compound	symmetry	case	functional	remark	result
Ge6 Nb1 S8	Fm-3m	-	ML-DFT-r2SCAN	-	interband imaginary permittivity ε″ at 1.5 eV 8.8
Pd2 V3	P4/mmm	-	ML-DFT-r2SCAN	-	interband imaginary permittivity ε″ at 1 eV 48.7
Fe1 Ga2 Nb3 Y3	P-62m	-	ML-DFT-r2SCAN	-	formation energy E_f calculated with spin–orbit coupling (SOC) -0.18 eV per atom
VO(AsO4)	P4/nmm	-	ML-DFT-r2SCAN	-	electronic band gap at the r2SCAN level without SOC 2.34 eV
Ca2 O16 Zr7	R-3	Ca-site La, defect formation energy minimized over growth conditions	ML-r2SCAN with HSE06 band edges	further charges may be stable	defect formation energy ΔH_D,q (q = +1, E_F = E_V) -4.29 eV
Au3CuGa12	P4/mmm	-	ML-DFT-r2SCAN	-	reflectance at 450 nm 82.3 %
Mn1 Si2 Sr1 Te6	C2/c	at 300 kelvin	ML-DFT-r2SCAN	-	Wigner coherence term as a percentage of total κ_L 18.7
B1 I4 Li1	P-42c	-	ML-DFT-HSE06	-	estimated minimum direct band gap 4.12 eV